Estimated by a model fitted to DFT

1. zincblende Si$_{0.5}$Ge$_{0.5}$, arsenic dopant on a germanium site neighboring a gallium dopant on a silicon site (As$_{\mathrm{Ge}}$–Ga$_{\mathrm{Si}}$), ordered alloy: ML-estimated hybrid DFT (HSE06) binding energy (positive if they attract) (Fermi level at mid-gap) 0.63 eV
2. bixbyite indium oxide [Ia$\bar{3}$], silver dopant on an indium site neighboring a vacant oxygen site (Ag$_{\mathrm{In}}$–Va$_{\mathrm{O}}$): ML-predicted hybrid DFT (HSE06) binding energy (positive if they attract) (Ag_In(0) + v_O(+2) → Ag_In–v_O(+2)) 0.82 eV
3. HfSiO$_{4}$ (hafnium silicate) [I4$_{1}$/amd], antimony dopant on a silicon site neighboring a scandium dopant on a hafnium site (Sb$_{\mathrm{Si}}$–Sc$_{\mathrm{Hf}}$): estimated hybrid DFT (HSE06) (remark: shallow levels aren't counted) transition level above valence band (-2/-4) 7.23 eV
4. sapphire (alumina), carbon dopant on an oxygen site neighboring a vacant aluminum site (C$_{\mathrm{O}}$–Va$_{\mathrm{Al}}$): ML-predicted hybrid DFT (HSE06) (remark: shallow levels aren't counted) transition level above valence band (+3/+1) 2.32 eV
5. baddeleyite-type hafnium oxide, selenium dopant on an oxygen site neighboring a titanium dopant on a hafnium site (Se$_{\mathrm{O}}$–Ti$_{\mathrm{Hf}}$): ML-predicted hybrid DFT (HSE06) binding energy (positive if they attract) (Fermi level at the host's own trapped hole's level) 0.34 eV
6. diamond-cubic germanium, substitutional ruthenium impurity neighboring potassium in an interstitial position (Ru$_{\mathrm{Ge}}$–K$_{\mathrm{i}}$): ML-hybrid DFT (HSE06) binding energy (positive if they attract) (Fermi level at the valence band's top) -0.3 eV
7. C (carbon) [Fd$\bar{3}$m], vacancy neighboring nickel in an interstitial position (Va$_{\mathrm{C}}$–Ni$_{\mathrm{i}}$): ML-hybrid DFT (HSE06) binding energy (positive if they attract) (between neutral defects) 6.53 eV
8. ordered Hf$_{0.5}$Zr$_{0.5}$O$_{2}$ [Pc], lanthanum dopant on a hafnium site neighboring a phosphorus dopant on a zirconium site (La$_{\mathrm{Hf}}$–P$_{\mathrm{Zr}}$), ordered alloy: estimated hybrid DFT (HSE06) (remark: shallow levels aren't counted) transition level above valence band (-2/-4) 5.07 eV
9. beta-silicon nitride [P6$_{3}$/m], boron dopant on a silicon site neighboring a carbon dopant on a nitrogen site (B$_{\mathrm{Si}}$–C$_{\mathrm{N}}$): ML-estimated hybrid DFT (HSE06) (remark: shallow levels aren't counted) transition level above valence band (+2/+1) 0.11 eV
10. 4H-silicon carbide [P6$_{3}$mc], silicon on the carbon site neighboring nickel in an interstitial position (Si$_{\mathrm{C}}$–Ni$_{\mathrm{i}}$): estimated hybrid DFT (HSE06) binding energy (positive if they attract) (between neutral defects) 0.56 eV
11. α-quartz germanium dioxide [P3$_{1}$21], diffusion of interstitial molybdenum, 4+ charge state: surrogate hybrid DFT (HSE06) migration barrier 1.42 eV
12. h-boron nitride [P6$_{3}$/mmc], germanium dopant on a boron site neighboring iron in an interstitial position (Ge$_{\mathrm{B}}$–Fe$_{\mathrm{i}}$): surrogate hybrid DFT (HSE06) binding energy (positive if they attract) (between neutral defects) 2.22 eV
13. wurtzite aluminum nitride [P6$_{3}$mc], vacant nitrogen site neighboring potassium in an interstitial position (Va$_{\mathrm{N}}$–K$_{\mathrm{i}}$): ML-hybrid DFT (HSE06) binding energy (positive if they attract) (v_N(+1) + K_i(+1) → v_N–K_i(+2)) -0.02 eV
14. wurtzite gallium nitride [P6$_{3}$mc], lutetium dopant on a gallium site neighboring a strontium dopant on a gallium site (Lu$_{\mathrm{Ga}}$–Sr$_{\mathrm{Ga}}$): ML-estimated hybrid DFT (HSE06) binding energy (positive if they attract) (between neutral defects) 0.02 eV
15. zincblende gallium antimonide [F$\bar{4}$3m], diffusion of interstitial ruthenium, 2+ charge state: ML-DFT (r2SCAN) migration barrier 1.13 eV
16. beta-Ga2O3 [C2/m], Nb on Ga's site next to Zn on Ga's site: ML-estimated hybrid DFT (HSE06) (remark: shallow levels aren't counted) transition level above valence band (+2/+1) 0.26 eV
17. YOF [R-3m], Si migration by the interstitial mechanism, rhombohedral, charge +4: estimated hybrid DFT (HSE06) migration barrier 2.15 eV
18. diamond cubic Si [Fd-3m], Be on Si's site next to interstitial F: ML-predicted hybrid DFT (HSE06) binding energy (positive if they attract) (between neutral defects) 2.79 eV
19. zinc-blende GaAs [F-43m], Sr on Ga's site next to Sr on Ga's site: ML-estimated hybrid DFT (HSE06) (remark: shallow levels aren't counted) transition level above valence band (0/-1) 0.34 eV
20. rhombohedral lanthanum aluminate, titanium dopant on an aluminum site neighboring a vacant aluminum site (Ti$_{\mathrm{Al}}$–Va$_{\mathrm{Al}}$): surrogate hybrid DFT (HSE06) binding energy (positive if they attract) (Ti_Al(+1) + v_Al(0) → Ti_Al–v_Al(+1)) 0.29 eV
21. rocksalt titanium carbide [Fm$\bar{3}$m], diffusion of the Ru$_{\mathrm{C}}$-Va$_{\mathrm{C}}$ complex: ML-predicted DFT (r2SCAN) migration barrier 4.61 eV
22. InGaZnO$_{4}$ (IGZO) [P2/m], antimony dopant on an indium site neighboring fluorine in an interstitial position (Sb$_{\mathrm{In}}$–F$_{\mathrm{i}}$), ordered alloy: surrogate hybrid DFT (HSE06) (remark: shallow levels aren't counted) transition level above valence band (+2/+1) 0.16 eV
23. monoclinic ZrO2 [P21/c], B on Zr's site next to B on Zr's site: ML-estimated hybrid DFT (HSE06) binding energy (positive if they attract) (Fermi level at the host's own trapped hole's level) 1.53 eV
24. cubic yttrium oxide, indium dopant on an yttrium site neighboring a phosphorus dopant on an oxygen site (In$_{\mathrm{Y}}$–P$_{\mathrm{O}}$): ML-predicted hybrid DFT (HSE06) binding energy (positive if they attract) (In_Y(-2) + P_O(-1) → In_Y–P_O(-3)) 0.25 eV
25. wurtzite beryllium oxide [P6$_{3}$mc], indium dopant on a beryllium site neighboring a vacant beryllium site (In$_{\mathrm{Be}}$–Va$_{\mathrm{Be}}$): estimated hybrid DFT (HSE06) (remark: shallow levels aren't counted) transition level above valence band (+2/+1) 0.3 eV
26. tetragonal strontium titanate, iron dopant on a titanium site neighboring a tellurium dopant on an oxygen site (Fe$_{\mathrm{Ti}}$–Te$_{\mathrm{O}}$): ML-estimated hybrid DFT (HSE06) binding energy (positive if they attract) (Fe_Ti(-2) + Te_O(0) → Fe_Ti–Te_O(-2)) 0.44 eV
27. zincblende indium phosphide [F$\bar{4}$3m], diffusion of interstitial sulfur, 2+ charge state: estimated DFT (r2SCAN) migration barrier 1.3 eV
28. cuprite cuprous oxide [Pn$\bar{3}$m], diffusion of interstitial cobalt, 1+ charge state: ML-predicted DFT (r2SCAN) migration barrier 0.67 eV
29. α-quartz SiO2 [P3221], Al on Si's site next to Re on Si's site: ML-hybrid DFT (HSE06) binding energy (positive if they attract) (Al_Si(0) + Re_Si(+2) → Al_Si–Re_Si(+2)) 1.94 eV
30. B3 aluminum arsenide, rhenium dopant on an aluminum site neighboring lithium in an interstitial position (Re$_{\mathrm{Al}}$–Li$_{\mathrm{i}}$): ML-hybrid DFT (HSE06) binding energy (positive if they attract) (Re_Al(0) + Li_i(+1) → Re_Al–Li_i(+1)) 0.24 eV
31. zincblende gallium phosphide [F$\bar{4}$3m], tellurium dopant on a phosphorus site neighboring carbon in an interstitial position (Te$_{\mathrm{P}}$–C$_{\mathrm{i}}$): estimated hybrid DFT (HSE06) (remark: shallow levels aren't counted) transition level above valence band (+2/+1) 0.06 eV
32. romarchite (tin monoxide), potassium dopant on a tin site neighboring a niobium dopant on a tin site (K$_{\mathrm{Sn}}$–Nb$_{\mathrm{Sn}}$): surrogate hybrid DFT (HSE06) binding energy (positive if they attract) (Fermi level at the conduction band's bottom) 0.29 eV